The following values are all machine-learning estimates of the named functional's results, rather than calculations or measurements. Some random noise has been added.

The estimated HSE06 data give the defect-pair binding energy (all species neutral, positive for attraction) for the nearest-neighbour pair of a substitutional Y atom and Zn on a host lattice site in germanium as 1.2 eV.
The table lists the estimated HSE06 pair binding energy for a single Te atom replacing Si directly beside one Al atom in place of a host Si atom in Si (Fd-3m) (remark: all defects neutral) as about 2.5 eV.
Our estimated HSE06 estimate of the defect binding energy (pair and separate parts all uncharged, positive means bound) for the Na_i defect and Co on the Si sublattice in adjacent positions in the Si (Fd-3m) lattice is 1.57 eV.
Estimated pair binding energy for the Se_Si substitutional defect adjacent to the O-on-Ge substitution in SiGe (F-43m) (remark: all defects neutral) (estimated HSE06): 2.18 eV.
We consider the nearest-neighbour pair of Ru on a host lattice site and Cu on a host lattice site in germanium, for which the estimated HSE06 defect binding energy (pair and separate parts all uncharged, positive means bound) is 0.1 eV.
The estimated HSE06 result for the binding energy (drop in energy from two distant neutral defects to one neutral pair) of interstitial Zn adjacent to W substituting for Ge in Ge (Fd-3m) is 1.5 eV.
Note on a complex of Ga on the Si sublattice and a single C interstitial at nearest-neighbour separation in SiGe, ordered as zinc blende (the real alloy is random): binding energy (separated minus paired, all defects neutral) with estimated HSE06 is about 1.00 eV.
Modelling an extra Ag atom between lattice sites directly beside Cr on the Ge sublattice in SiGe, ordered as zinc blende (the real alloy is random) (remark: all defects neutral) with estimated HSE06, one finds that the pair binding energy is 2.4 eV.
Within the estimated HSE06 approximation, the interstitial detachment energy (cost of moving the added interstitial far from the cluster, all species neutral) for the defect in germanium made by adding H at an interstitial site to a vacancy with one Te on neighbouring lattice sites takes the value 2.48 eV.
Going by estimated HSE06, the defect-defect binding energy for a pair of adjacent defects in Ge (Fd-3m) comprising substitutional Cr on the Ge site and Li on the Ge sublattice (remark: all defects neutral) should be 1.44 eV.
Here the total complex binding energy (summed formation energies of the neutral constituents minus that of the neutral cluster) for the Al2MgV cluster in Si is given by estimated HSE06 as about 4.4 eV.
Using estimated HSE06, we find that the neutral-pair binding energy (positive when the pair is more stable than its separate neutral parts) for B substituting for Ge adjacent to Zr on the Ge sublattice in germanium is 0.9 eV.
The value we adopt for the estimated HSE06 pair binding energy of substitutional Au on the Ge site next to the C_Si substitutional defect in SiGe (F-43m) (remark: all defects neutral) is -0.35 eV.
Applied to the nearest-neighbour pair of the H_i defect and the Ta_i defect in SiGe, ordered as zinc blende (the real alloy is random), estimated HSE06 gives the pair binding energy (energy of the isolated neutral defects minus that of the neutral pair) as about 1.7 eV.
Note that the estimated HSE06 binding energy (energy released when two neutral defects form a neutral pair) for the Se-on-Si substitution and a substitutional Te atom side by side in silicon is 1.5 eV.
